Machine-learning estimates, not calculations

{"formula": "Fd-3m LuIr2(100) on P-6m2 TaN(10-11)", "xc": "ML-predicted r²SCAN+rVV10", "work of separation [J/m²]": 4.05}
{"formula": "orthorhombic Cu3Ge (001) on rhombohedral CsICl2 (01-12)", "xc": "ML-predicted r²SCAN+rVV10", "remark": "this method failed a lab check: work of separation", "work of separation [J/m²]": 0.44}
{"formula": "cubic TmIn3 (110) on cubic AlSb (110)", "xc": "ML-predicted r²SCAN+rVV10", "remark": "this method failed a lab check: work of separation", "work of separation [J/m²]": 1.56}
{"formula": "cubic Li (100) on tetragonal SnO (001)", "xc": "ML-predicted r²SCAN+rVV10", "remark": "this method failed a lab check: work of separation", "work of separation [J/m²]": 0.55}
{"formula": "cubic Ag (110) on hexagonal Pt2Si3 (10-10)", "xc": "ML-predicted r²SCAN+rVV10", "work of separation [J/m²]": 1.93}
{"formula": "cubic Mo3Ga (111) on tetragonal ThSiO4 (100)", "xc": "ML-predicted r²SCAN+rVV10", "remark": "this method failed a lab check: work of separation", "work of separation [J/m²]": 1.57}
{"formula": "Fm-3m CoSi2(111) on P63/mmc BaAgSb(0001)", "xc": "ML-predicted r²SCAN+rVV10", "remark": "this method failed a lab check: work of separation", "work of separation [J/m²]": 0.88}
{"formula": "tetragonal SrGa4 (112) on cubic TaN (100)", "xc": "ML-predicted r²SCAN+rVV10", "work of separation [J/m²]": 1.57}
{"formula": "hexagonal SrAs (10-10) on monoclinic BaBiO3 (10-1)", "xc": "ML-predicted r²SCAN+rVV10", "work of separation [J/m²]": 2.09}
{"formula": "rhombohedral Sb (0001) on trigonal NiTe2 (0001)", "xc": "ML-predicted r²SCAN+rVV10", "work of separation [J/m²]": 0.39}
{"formula": "rhombohedral TlSbTe2 (0001) on rhombohedral NdAlO3 (10-14)", "xc": "ML-predicted r²SCAN+rVV10", "work of separation [J/m²]": 0.27}
{"formula": "cubic BaMoO3 (100) on rhombohedral RbHoSe2 (10-11)", "xc": "ML-predicted r²SCAN+rVV10", "remark": "this method failed a lab check: work of separation", "work of separation [J/m²]": 0.84}
{"formula": "orthorhombic Ba2ZnAs2 (110) on monoclinic BiO2 (111)", "xc": "ML-predicted r²SCAN+rVV10", "work of separation [J/m²]": 1.69}
{"formula": "hexagonal NiSb (10-11) on rhombohedral Sb2Te3 (0001)", "xc": "ML-predicted r²SCAN+rVV10", "remark": "this method failed a lab check: work of separation", "work of separation [J/m²]": 1.04}
{"formula": "hexagonal Zr2InN (0001) on hexagonal Os (10-11)", "xc": "ML-predicted r²SCAN+rVV10", "work of separation [J/m²]": 5.7}
{"formula": "cubic Mg2Sn (111) on cubic GaAs (110)", "xc": "ML-predicted r²SCAN+rVV10", "work of separation [J/m²]": 0.68}
{"formula": "cubic LaMg2 (110) on cubic HfO2 (111)", "xc": "ML-predicted r²SCAN+rVV10", "remark": "this method failed a lab check: work of separation", "work of separation [J/m²]": 1.34}
{"formula": "cubic YH2 (111) on tetragonal CdZnTe2 (112) [zincblende (110)]", "xc": "ML-predicted r²SCAN+rVV10", "remark": "this method failed a lab check: work of separation", "work of separation [J/m²]": 0.98}
{"formula": "tetragonal Ti2N (110) on SiC (110) [F-43m]", "xc": "ML-predicted r²SCAN+rVV10", "remark": "this method failed a lab check: work of separation", "work of separation [J/m²]": 4.14}
{"formula": "hexagonal Nb3Te4 (10-10) on tetragonal HgCdTe2 (100) [zincblende (110)]", "xc": "ML-predicted r²SCAN+rVV10", "remark": "this method failed a lab check: work of separation", "work of separation [J/m²]": 0.78}
{"formula": "cubic ScRh3 (111) on tetragonal TaO2 (101)", "xc": "ML-predicted r²SCAN+rVV10", "work of separation [J/m²]": 3.63}
{"formula": "tetragonal Ni3P (100) on cubic TiC (100)", "xc": "ML-predicted r²SCAN+rVV10", "work of separation [J/m²]": 3.14}
{"formula": "cubic Nb3Pt (111) on cubic TmIn3 (111)", "xc": "ML-predicted r²SCAN+rVV10", "work of separation [J/m²]": 3}
{"formula": "Pm-3m PrMg(110) on P63/mmc TlInS2(0001)", "xc": "ML-predicted r²SCAN+rVV10", "remark": "this method failed a lab check: work of separation", "work of separation [J/m²]": 0.77}